Surrogate-model predictions

alpha-quartz SiO2 [P3221], As on O's site next to interstitial F
functional: ML-predicted HSE06
binding energy (positive if they attract) (As_O(+2) + F_i(+1) → As_O–F_i(+3)): 3.52 eV

h-BN [P63/mmc], complex of chlorine substituting for nitrogen and a Mo_B substitution
functional: ML-estimated HSE06
binding energy (positive if they attract) (between neutral defects): 2.72 eV

diamond-cubic Ge [Fd-3m], single Te atom replacing Ge in the first coordination shell of Cu at an interstitial site
functional: ML-predicted HSE06
binding energy of the complex formed via Te_Ge(+2) + Cu_i(+1) → Te_Ge–Cu_i(+3): -0.57 eV

zinc-blende ZnSe, Sc on Zn's site next to Ta on Zn's site
functional: ML-predicted HSE06
binding energy of the 0 complex: 0.48 eV

diamond cubic Si [Fd-3m], Br on Si's site next to Sb on Si's site
functional: ML-predicted HSE06
charge-neutral pair binding energy: 0.89 eV

β-Si3N4, Nb_Si-S_N pair
functional: ML-predicted HSE06
pair binding energy for a Fermi level at the conduction band's bottom: 0.55 eV

alpha-Al2O3 [R-3c], complex of a Cl atom occupying an O site and Sn in place of one Al atom
functional: estimated HSE06
energy gain upon Cl_O(+1) + Sn_Al(-1) → Cl_O–Sn_Al(0): 0.99 eV

In0.5Ga0.5As, with In and Ga in alternate (001) planes (the real alloy is mostly random), vacant In site paired with the Ta-on-Ga substitution at nearest-neighbour distance
functional: ML-estimated HSE06
binding energy (Fermi level at the valence band's top): 0.77 eV

zircon-type HfSiO4, Mg_Hf-Mn_Hf pair
functional: estimated HSE06
energy lowering upon pairing, Mg_Hf(-2) + Mn_Hf(0) → Mg_Hf–Mn_Hf(-2): 0.21 eV

2H-WS2 [P63/mmc], interstitial Cr paired with a F atom at an interstitial site
functional: ML-estimated HSE06
neutral-state association energy: 1.91 eV

HfZrO4 [Pc], complex of Mg in place of one Zr atom and a Mn_i interstitial, an ordered alloy
functional: ML-predicted HSE06
stabilization energy of the pair in Mg_Zr(-2) + Mn_i(0) → Mg_Zr–Mn_i(-2): 0.42 eV

wurtzite AlN, 1NN complex of Sc substituting for Al with substitutional Ta on the Al site
functional: estimated HSE06
equilibrium binding energy at the valence band's top: 0.06 eV

monoclinic HfO2, K_Hf-Mg_Hf complex
functional: ML-HSE06
binding energy for K_Hf(+1) + Mg_Hf(0) → K_Hf–Mg_Hf(+1): 1.6 eV

cubic GaAs, Cl_i defect as a nearest neighbour of the C_i defect
functional: estimated HSE06
defect-pair binding energy for C_i(0) + Cl_i(0) → C_i–Cl_i(0): 1.18 eV

cubic InP [F-43m], single Nb atom replacing In directly beside the V_P defect
functional: ML-predicted HSE06
energy released by the reaction Nb_In(+1) + v_P(-1) → Nb_In–v_P(0): 0.97 eV

anatase TiO2, P occupying one Ti site and a single P atom replacing Ti side by side
functional: surrogate HSE06
binding energy (Fermi level at mid-gap): 0.42 eV

cubic Sc2O3 [Ia-3], nearest-neighbor pair of a Zr atom occupying a Sc site and Sb on the Sc site
functional: ML-HSE06
binding energy (Fermi level at mid-gap): -0.38 eV

SiGe, ordered as zinc blende (the real alloy is random), substitutional Na on the Si site immediately neighbouring the P-on-Si substitution
functional: estimated HSE06
binding energy (positive if they attract) (Fermi level at the valence band's top): 0.29 eV

wurtzite GaN, interstitial C next to interstitial Li
functional: ML-estimated HSE06
binding energy (attraction positive) for C_i(-1) + Li_i(+1) + e⁻ → C_i–Li_i(-1): 1.34 eV

rhombohedral perovskite LaAlO3, P substituting for O in the first coordination shell of Ta substituting for La
functional: ML-estimated HSE06
neutral binding energy: 3.18 eV

alpha-quartz GeO2, C_O-V_O complex
functional: ML-predicted HSE06
binding energy (positive if they attract) (C_O(+2) + v_O(+2) → C_O–v_O(+4)): -1.25 eV

bixbyite In2O3 [Ia-3], Ta-on-In substitution in the first coordination shell of W on the In sublattice
functional: surrogate HSE06
binding energy at E_F = mid-gap: -1.73 eV

diamond (C), Br substituting for C paired with an extra H atom between lattice sites at nearest-neighbour distance
functional: ML-estimated HSE06
binding energy (positive if they attract) (Br_C(0) + H_i(-1) → Br_C–H_i(-1)): 1.76 eV

zinc-blende GaSb, nearest-neighbour configuration of a single Co interstitial and Y on the Ga sublattice
functional: surrogate HSE06
binding energy of the +1 complex: 0.15 eV